1. amorphous MgSiO3 on GaN: ML-r2SCAN with hybrid band edges (remark: a learned potential made the glass; this method failed a lab check) conduction band offset (CBO, barrier for electrons) 3.0 eV
2. amorphous Si$_{0.8}$Mg$_{0.2}$O$_{1.8}$/3C-SiC gate stack: ML-r2SCAN with hybrid band edges (remark: a learned potential made the glass; this method failed a lab check) conduction band offset (CBO, barrier for electrons) 3.6 eV
3. amorphous Lu0.9Ca0.1O1.45 on GaN: ML-r2SCAN with hybrid band edges (remark: a learned potential made the glass; this method failed a lab check) conduction band offset (CBO, barrier for electrons) 1.3 eV
4. amorphous Sr$_{0.8}$B$_{0.2}$O$_{1.1}$/InGaAs$_2$ gate stack: ML-r2SCAN with hybrid band edges (remark: a learned potential made the glass; this method failed a lab check) conduction band offset (CBO, barrier for electrons) 2.3 eV
5. amorphous Zn0.6Sn0.4O1 on 4H-SiC: ML-r2SCAN with hybrid band edges (remark: a learned potential made the glass; this method failed a lab check) conduction band offset (CBO, barrier for electrons) -1.8 eV
6. amorphous Be0.6Hf0.4O1.4 on monolayer MoTe2: ML-r2SCAN with hybrid band edges (remark: a learned potential made the glass; this method failed a lab check) conduction band offset (CBO, barrier for electrons) 2.4 eV
7. amorphous Sc1O1.09N0.27 on Si: ML-r2SCAN with hybrid band edges (remark: a learned potential made the glass; this method failed a lab check) conduction band offset (CBO, barrier for electrons) 1.3 eV
8. amorphous Al$_{0.9}$Ta$_{0.1}$O$_{1.6}$/single-layer MoTe$_2$ gate stack: ML-r2SCAN with hybrid band edges (remark: a learned potential made the glass; this method failed a lab check) conduction band offset (CBO, barrier for electrons) 1.6 eV
9. amorphous Ti$_{0.9}$Dy$_{0.1}$O$_{1.95}$/single-layer WSe$_2$ gate stack: ML-r2SCAN with hybrid band edges (remark: a learned potential made the glass; this method failed a lab check; 4f levels left out) conduction band offset (CBO, barrier for electrons) -0.2 eV
10. amorphous Ho$_{0.7}$Si$_{0.3}$O$_{1.41}$N$_{0.16}$/SiGe$_3$ gate stack: ML-r2SCAN with hybrid band edges (remark: a learned potential made the glass; this method failed a lab check; 4f levels left out) conduction band offset (CBO, barrier for electrons) 2.6 eV
11. amorphous Dy0.9Ge0.1O1.55 on GaN: ML-r2SCAN with hybrid band edges (remark: a learned potential made the glass; this method failed a lab check; 4f levels left out) conduction band offset (CBO, barrier for electrons) 1.3 eV
12. amorphous Tb$_{0.6}$Zr$_{0.4}$O$_{1.7}$/GaN gate stack: ML-r2SCAN with hybrid band edges (remark: a learned potential made the glass; this method failed a lab check; 4f levels left out) conduction band offset (CBO, barrier for electrons) 1.5 eV